Throughout this document, values are a machine-learned model's estimates of what the named functional would produce, not calculations or measurements. Some random noise has been added.

For the Eb for neutral defects (positive = bound) for Li on Ge's site next to Ru on Ge's site in diamond-cubic Ge (Fd-3m), the ML-predicted HSE value is about 1.8 eV.
Our ML-predicted HSE estimate of the interstitial detachment energy (cost of moving the added interstitial far from the cluster, all species neutral) for a single zinc interstitial added to the Ga4V cluster in Si-I is about 3.03 eV.
Our ML-predicted HSE estimate of the E<sub>bind</sub> (neutral pair from neutral constituents, > 0 is attractive) for a defect pair of substitutional Mg and the Hf interstitial in Ge is 1.9 eV.
Here the E_bind (neutral defects, > 0 is attractive) for the sodium–vacancy complex (Na_i–V_Si) in Si is given by ML-predicted HSE as about 2.1 eV.
ML-predicted HSE puts the binding energy (positive if they attract) (between neutral defects) for C on Ge's site next to Hf on Ge's site in zinc-blende SiGe (F-43m, an ordered alloy) at 0.5 eV.
For Ba on the Si site neighboring Re on the Ge site in zinc-blende SiGe (atomically ordered alloy), the ML-predicted HSE E$_b$ (positive if bound) for neutral defects is about 1.6 eV.
The ML-predicted HSE binding energy (energy cost of separating the pair) for neutral defects for the (Ca_Si + Sc_i) complex in silicon is 2.5 eV.
The ML-predicted HSE data give the capture energy (drop in energy on adding one neutral interstitial to the neutral cluster) for a vacancy whose nearest neighbours include two Ga in Si-I with an interstitial scandium atom attached as 2.3 eV.
What does ML-predicted HSE give for the pair binding energy (isolated defects minus complex) for neutral defects of H on Si's site next to Zr on Si's site in diamond cubic Si (Fd-3m)? about 2.9 eV.
The predicted binding energy Eb (positive = bound) for neutral pair from neutral constituents for the Co-Pd pair (Co_Si–Pd_Si) in diamond cubic Si (Fd-3m), using ML-predicted HSE, is about 0.6 eV.
